Calculated results with some random noise added

niobium, vacancy-assisted diffusion of substitutional Ge on Nb sites
functional: approximate r2SCAN
E_mig for 3D diffusion: 0.67 eV

LiTaO3 in R3c, Au migration by the interstitial mechanism, rhombohedral, charge +3
functional: approximate r2SCAN
E_mig for 3D diffusion: 1.6 eV

gallium nitride, migration of the Pt interstitial, neutral
functional: approximate r2SCAN
2D migration barrier in the (0 0 1) plane: 1.08 eV

aluminum nitride, migration of the Zr interstitial, +4 charge state
functional: approximate r2SCAN
remark: In r2SCAN a form with the displaced host atom further from the guest, or the host further rearranged, lies up to 0.6 eV below the lowest compact form
2D migration barrier in the (0 0 1) plane: 2.15 eV

zinc-blende boron nitride, migration of the K interstitial, +1 charge state
functional: approximate r2SCAN
E_mig for 3D diffusion: 1.27 eV

magnesium oxide, migration of the Ni interstitial, +2 charge state, unpaired electrons: 2
functional: approximate r2SCAN
E_mig for 3D diffusion: 0.26 eV

rutile tin dioxide, migration of the Ta interstitial, +3 charge state
functional: approximate r2SCAN
remark: At the lowest form or the saddle a carrier is only weakly bound, and spreads over much of the supercell
2D migration barrier in the (0 0 1) plane: 1.83 eV

zinc oxide, migration of the Pd interstitial, neutral
functional: approximate HSE06
E_mig for 3D diffusion: 1.39 eV

GaP in F-43m, Ge migration by the interstitial mechanism, zinc-blende, charge 0
functional: approximate r2SCAN
E_mig for 3D diffusion: 0.97 eV

monoclinic hafnium oxide, migration of the Au interstitial, -1 charge state
functional: approximate r2SCAN
remark: The r2SCAN search in 96 sites also met a path whose top is at only about 1.6 eV
2D migration barrier in the (1 0 0) plane: 2.19 eV

α-quartz silica, migration of the Cu interstitial, +1 charge state
functional: approximate r2SCAN
E_mig along [0 0 1]: 0.3 eV

Y3Al5O12 in Ia-3d, vanadium migration by the interstitial mechanism, garnet, charge +2, unpaired electrons: 3
functional: approximate r2SCAN
E_mig for 3D diffusion: 1.02 eV

bixbyite yttrium oxide, migration of the Ge interstitial, neutral
functional: approximate HSE06
E_mig for 3D diffusion: 0.54 eV

rutile germanium dioxide, migration of the Na interstitial, +1 charge state
functional: approximate r2SCAN
E_mig along [0 0 1]: 0.57 eV

InGaZnO4 in P2/m, Mn migration by the interstitial mechanism, ordered crystalline, charge +2, unpaired electrons: 5
functional: approximate r2SCAN
remark: In r2SCAN a form with the displaced host atom further from the guest, or the host further rearranged, lies up to 0.4 eV below the lowest compact form
E_mig along [0 1 0]: 0.88 eV

monoclinic zirconia, vacancy-assisted diffusion of substitutional Ga on Zr sites, -5 charge state
functional: approximate r2SCAN
remark: The guest and the vacancy have formal charges of one sign, so they may repel, and be kept together only by the definition
E_mig along [0 1 0]: 2.81 eV

orthorhombic yttrium fluoride, migration of the Hf interstitial, +2 charge state
functional: approximate HSE06
remark: At the highest saddle the closed shell isn't the lowest electronic state
E_mig along [0 1 0]: 0.93 eV

gallium arsenide, migration of the H interstitial, -1 charge state
functional: approximate r2SCAN
E_mig for 3D diffusion: 0.52 eV

anatase titanium dioxide, migration of the Ta interstitial, +5 charge state
functional: approximate r2SCAN
remark: In r2SCAN a form with the displaced host atom further from the guest, or the host further rearranged, lies up to 0.3 eV below the lowest compact form
E_mig for 3D diffusion: 2.31 eV

Co in P63/mmc, In migration by the vacancy mechanism, hcp, on Co's site, paired with a vacancy of Co
functional: approximate r2SCAN
E_mig for 3D diffusion: 1.4 eV

ordered ferroelectric Hf0.5Zr0.5O2, migration of the S interstitial, +2 charge state
functional: approximate HSE06
E_mig along [1 0 0]: 1.82 eV

Ga2O3 in C2/m, He migration by the interstitial mechanism, β-phase, charge 0
functional: approximate HSE06
E_mig along [0 1 0]: 0.48 eV

corundum alumina, migration of the W interstitial, +2 charge state, unpaired electrons: 2
functional: approximate r2SCAN
remark: 1 of the search's elastic bands or relaxations gave no result, which could hide a lower path
E_mig along [0 0 1]: 3.73 eV

silicon, migration of the Ru interstitial, neutral, unpaired electrons: 2
functional: approximate r2SCAN
remark: By the program's test, r2SCAN's top is a crossing of two electronic states, and not a smooth saddle
E_mig for 3D diffusion: 0.76 eV